ML-r2SCANh predicts that Y27PN26 (space group Fm-3m) has an estimated bandgap of 0.94 eV.
ML-r2SCAN+rVV10 predicts that AcAgSnSe3 (space group P21/m) has an estimated bandgap of 1.35 eV.
ML-r2SCAN gives ScInTeO6 (space group P312, No. 149) an estimated bandgap of 3.16 eV.
ML-r2SCAN predicts that Ba14Lu7V4Fe8Si39 (space group P-1, No. 2) has an estimated bandgap of 0.00 eV.